These calculated values have been blurred a little, so none is exact

Formula  System  Method  Ε(+2/+1) above the valence band maximum [eV]
zinc-blende SiC  Cl atom occupying a C site  approximate HSE06  1.93